A fitted model's guesses for known or invented materials

ZnTe/CdTe0.875Se0.125 heterojunction grown on CdS0.5Te0.5(001) by ML-HSE06+SOC (remark: this method failed a lab check) -> band offset VBM(first layer) − VBM(second layer) -0.02 eV
amorphous Te-Ge-Mg-Zr (36 at.% Ge, 13 at.% Mg and 4 at.% Zr, balance Te) by ML-r²SCAN+rVV10 (remark: a learned potential made the glass) -> formation energy E_f -0.19 eV per atom
film of Ti8C5(01-12) on ZnO(11-20) by ML-r²SCAN+rVV10 with HSE06 band edges (remark: this method failed a lab check) -> Schottky barrier Φn -0.09 eV
SnGa7CsTe12 [I-4m2], (001) slab by ML-r²SCAN+rVV10 -> surface formation energy 0.31 J/m2